Surrogate-model predictions for real and hypothetical materials (not first-principles results).

Compound, Functional, Remark, Energy of formation ΔE_f [eV atom⁻¹]
amorphous S28Ag6Se66, ML-r2SCAN+rVV10, a learned potential made the glass, 0.12
amorphous (La2O3)0.361(HfO2)0.503(TiO2)0.136, ML-r2SCAN+rVV10, a learned potential made the glass, -3.73
amorphous Sn72Hf28 oxide, ML-r2SCAN+rVV10, a learned potential made the glass, -2.28
amorphous Sn53Ge25Mo14Ti8 oxide, ML-r2SCAN+rVV10, a learned potential made the glass, -1.91
amorphous (GeO2)0.658(Nb2O5)0.266(HfO2)0.076, ML-r2SCAN+rVV10, a learned potential made the glass, -2.33
amorphous W19Te47Se34, ML-r2SCAN+rVV10, a learned potential made the glass, -0.16
amorphous Al55Ti29Bi16 oxide, ML-r2SCAN+rVV10, a learned potential made the glass, -2.96
amorphous (MgO)0.837(Y2O3)0.163, ML-r2SCAN+rVV10, a learned potential made the glass, -3.14
amorphous (SnO2)0.67(SiO2)0.25(ZnO)0.08, ML-r2SCAN+rVV10, a learned potential made the glass, -2.00
amorphous Ge29Te37Se34 (at.%), ML-r2SCAN+rVV10, a learned potential made the glass, -0.06
amorphous (In2O3)0.439(SiO2)0.561, ML-r2SCAN+rVV10, a learned potential made the glass, -2.27
Fe61W15Ni7B17 glass (at.%), ML-r2SCAN, a learned potential made the glass, 0.13
amorphous Ge49Sb24Te27 (at.%), ML-r2SCAN+rVV10, a learned potential made the glass, 0.11
amorphous Hf0.69Zr0.31ON0.667, ML-r2SCAN+rVV10, a learned potential made the glass, -2.87
amorphous Si90Al5Hf5 oxide, ML-r2SCAN+rVV10, a learned potential made the glass, -3.01
amorphous (Ga2O3)0.258(ZnO)0.34(SiO2)0.302(SnO2)0.101, ML-r2SCAN+rVV10, a learned potential made the glass, -2.15
amorphous (SiO2)0.831(ZrO2)0.144(B2O3)0.026, ML-r2SCAN+rVV10, a learned potential made the glass, -3.03
amorphous (In2O3)0.316(SiO2)0.329(ZnO)0.211(SnO2)0.145, ML-r2SCAN+rVV10, a learned potential made the glass, -2.08
amorphous Si0.5Al0.5O1.384N0.244, ML-r2SCAN+rVV10, a learned potential made the glass, -2.74
amorphous Ge34Te66, ML-r2SCAN+rVV10, a learned potential made the glass, 0.07
amorphous In67Ge21Zr8Sn4 oxide, ML-r2SCAN+rVV10, a learned potential made the glass, -1.94
amorphous Ge40As15Te45 (at.%), ML-r2SCAN+rVV10, a learned potential made the glass, 0.08
amorphous As61S16Al23, ML-r2SCAN+rVV10, a learned potential made the glass, -0.41
amorphous Ni56Zr38Cu6, ML-r2SCAN, a learned potential made the glass, -0.30
amorphous (B2O3)0.575(SiO2)0.425, ML-r2SCAN+rVV10, a learned potential made the glass, -2.65
amorphous Ge78Al22 oxide, ML-r2SCAN+rVV10, a learned potential made the glass, -1.99
Ti54Y37B9 glass (at.%), ML-r2SCAN, a learned potential made the glass, 0.13
amorphous Ge93Zr7 oxide, ML-r2SCAN+rVV10, a learned potential made the glass, -1.82
amorphous La0.62Zr0.38O0.52N0.78, ML-r2SCAN+rVV10, a learned potential made the glass, -2.40
amorphous N35H31Si27B7 (mass density 2.419 g cm⁻³), ML-r2SCAN+rVV10, a learned potential made the glass, -0.66
Zr62W25Cu13 glass (at.%), ML-r2SCAN, a learned potential made the glass, 0.17
amorphous Si0.58Al0.42O0.751N0.693, ML-r2SCAN+rVV10, a learned potential made the glass, -2.08